Estimates for ideal, clean interfaces

surrogate r2SCAN+rVV10 predicts that a hexagonal PtSn(10-10)/scheelite-type CaWO4(101) stack (remark: this method failed a lab check: work of separation) has a work of separation per unit area of 0.5 J/m2. surrogate r2SCAN+rVV10 predicts that a cubic ScPtSb(110)/cubic RbCl(110) stack has a work of separation per unit area of 0.8 J/m2. surrogate r2SCAN+rVV10 gives Pm-3m YMg(100) on Pm-3m HfIr3(100) a work of separation per unit area of 4.9 J/m2. surrogate r2SCAN+rVV10 gives an orthorhombic Ru5Si3(100)/rhombohedral HgIn(10-14) stack a work of separation per unit area of 2.6 J/m2. surrogate r2SCAN+rVV10 predicts that an α-Co2Si(001)/hexagonal La10Si8O3(10-10) stack has a work of separation per unit area of 2.9 J/m2. surrogate r2SCAN+rVV10 gives Fm-3m DyH2(111) on P-3m1 SiTe2(0001) a work of separation per unit area of 1.7 J/m2. surrogate r2SCAN+rVV10 gives Im-3m Ta(111) on P63/mmc Tl(0001) a work of separation per unit area of 2.3 J/m2. surrogate r2SCAN+rVV10 predicts that P63/mmc WB2(0001) on Fm-3m HfB12(111) has a work of separation per unit area of 8.5 J/m2. surrogate r2SCAN+rVV10 gives Pm-3m TmAu(110) on Im-3m Cr(111) a work of separation per unit area of 2.7 J/m2. surrogate r2SCAN+rVV10 predicts that a L12-ordered CuAu3(111)/tetragonal Mo5Si3(101) stack has a work of separation per unit area of 3 J/m2. surrogate r2SCAN+rVV10 predicts that a monoclinic NbAs2(001)/high-temperature BaGeO3(001) stack (remark: this method failed a lab check: work of separation) has a work of separation per unit area of 1.3 J/m2. surrogate r2SCAN+rVV10 gives a monoclinic ZrTe3(10-1)/tetragonal Ti2N(111) stack a work of separation per unit area of 2.5 J/m2. surrogate r2SCAN+rVV10 gives a C49 ZrSi2(010)/cubic C(100) stack (remark: this method failed a lab check: work of separation) a work of separation per unit area of 5.1 J/m2. surrogate r2SCAN+rVV10 gives Pnma SrCaSi(001) on C2/m As2Te3(001) a work of separation per unit area of 1.5 J/m2. surrogate r2SCAN+rVV10 gives an orthorhombic Gd3NbO7(010)/trigonal Rb2PtC2(10-10) stack a work of separation per unit area of 0.7 J/m2. surrogate r2SCAN+rVV10 predicts that P63/mmc Co(10-11) on I41/amd Sn(110) has a work of separation per unit area of 2.5 J/m2. surrogate r2SCAN+rVV10 gives Pnma SrNbO3(010) on I-4 Cu2ZnSnSe4(100) (remark: this method failed a lab check: work of separation) a work of separation per unit area of 1.4 J/m2. surrogate r2SCAN+rVV10 gives a trigonal Ti2O(0001)/cubic ZnFe2O4(111) stack (remark: this method failed a lab check: work of separation) a work of separation per unit area of 4 J/m2. surrogate r2SCAN+rVV10 predicts that a rhombohedral RbIO3(11-20)/inverse perovskite K3AuO(110) stack has a work of separation per unit area of 0.4 J/m2. surrogate r2SCAN+rVV10 predicts that a tetragonal Nb4N5(001)/SnSe(010) (Cmcm) stack (remark: this method failed a lab check: work of separation) has a work of separation per unit area of 0.9 J/m2. surrogate r2SCAN+rVV10 gives Fm-3m Ba2MgWO6(100) on Fm-3m MgO(100) a work of separation per unit area of 2.3 J/m2. surrogate r2SCAN+rVV10 gives a CaFe2O4-type SrY2O4(001)/tetragonal Ga2AsP(100) [zincblende (110)] stack a work of separation per unit area of 0.8 J/m2. surrogate r2SCAN+rVV10 predicts that a MAX-phase Ti2GaN(10-10)/tetragonal W2B(101) stack has a work of separation per unit area of 2.8 J/m2. surrogate r2SCAN+rVV10 gives P-6m2 WC(10-11) on Cmcm BaPdS2(110) (remark: this method failed a lab check: work of separation) a work of separation per unit area of 2 J/m2.